These calculated values have been blurred a little, so none is exact

crystal	symmetry	system	theory	remark	result
SiC	P63mc	B on interstitial sites [+1], 4H	approximate r2SCAN	-	migration barrier (within the (0 0 1) plane) 0.49 eV
polar orthorhombic HfO2	-	N-on-O substitution as a nearest neighbour of substitutional Si on the Hf site	approximate HSE06	N_O–Si_Hf(+4) has rearranged away from the named sites	binding energy (positive if they attract) (N_O(+3) + Si_Hf(+1) → N_O–Si_Hf(+4)) 2.91 eV
wurtzite AlN	P63mc	carbon on the nitrogen site	approximate HSE06	-	thermodynamic +1/0 level above the valence band 1.06 eV
silicon	-	substitutional Au on the Si site with the Mn interstitial as its nearest neighbour	approximate HSE06	Au_Si–Mn_i(+2) may not be converged; at or just beyond a band edge in HSE06	ε(+2/+1) referenced to the valence band edge -0.29 eV
α-Al2O3	-	Si on Al's site next to Ti on Al's site	approximate HSE06	-	CBM-referenced depth of ε(+1/0) 2.48 eV
wurtzite GaN	P63mc	complex of calcium substituting for gallium and lithium at a gallium site	approximate HSE06	-	pair binding energy for a Fermi level at mid-gap -0.59 eV
low quartz (SiO2)	-	As atom occupying a Si site beside an As atom occupying a Si site	approximate HSE06	the host may rearrange around As_Si–As_Si(0)	neutral-state association energy 1.88 eV
beta-Ga2O3	C2/m	complex of Li substituting for Ga and N in place of one O atom	approximate HSE06	Li_Ga–N_O(+5) has rearranged away from the named sites; the host may rearrange around Li_Ga–N_O(+5); Li_Ga–N_O(+5) may not be converged	position of the +5/+3 level above the VBM 1.36 eV
monoclinic ZrO2	-	La replacing a Zr atom paired with Ta substituting for Zr	approximate HSE06	-	complex binding energy for total charge 0 -0.12 eV
bixbyite In2O3	-	nearest-neighbor pair of Si in place of one In atom and an Al_In substitution	approximate HSE06	the host may rearrange around Al_In–Si_In(+3)	association energy for Al_In(+1) + Si_In(+1) + h⁺ → Al_In–Si_In(+3) 0.59 eV
h-BN	P63/mmc	O on the N sublattice paired with B at a site normally held by N at nearest-neighbour distance	approximate HSE06	-	energy lowering upon pairing, B_N(-2) + O_N(+1) → B_N–O_N(-1) 2.33 eV
diamond	-	S substituting for C next to one B atom in place of a host C atom	approximate HSE06	-	neutral binding energy 5.63 eV